At the ML-HSE level, the (011) surface of CsTbSiS4 [P212121] (from the bulk band edges) (remark: 4f levels left out) shows an E_vac − E_VBM of 5.79 eV.
According to ML-r2SCANh, AgTaO3 [#148] has a total (electronic + ionic) dielectric constant of 15.5.
At the ML-r²SCAN level, ZrNi2Ga3 [#191] shows a ΔHf of -0.52 eV atom⁻¹.
According to ML-HSE, Yb_Ge in Cu2ZnGeS4 [#31] (remark: further charges may be stable) has a (-/0) acceptor level above the valence band of 0.27 eV.